Approximate values from a learned model for possibly hypothetical materials (not calculations):

ML-DFT (r2SCAN) run on La-Pd-Ga compound La3PdGa5 (space group P-62m) finished: universal anisotropy index = 0.73